Surrogate-model predictions

1. 4H-SiC (P63mc), Ta at a site normally held by Si and Si on the C sublattice side by side: surrogate HSE06 binding energy associated with Si_C(+1) + Ta_Si(+1) + h⁺ → Si_C–Ta_Si(+3) 0.54 eV
2. w-AlN, Be-on-Al substitution and one Sc atom in place of a host Al atom side by side: surrogate HSE06 binding energy (positive if they attract) (Be_Al(-1) + Sc_Al(0) → Be_Al–Sc_Al(-1)) 0.1 eV
3. polar orthorhombic HfO2, I on O's site next to Mo on Hf's site: estimated HSE06 fixed-charge binding energy for I_O(-1) + Mo_Hf(-4) → I_O–Mo_Hf(-5) 1.39 eV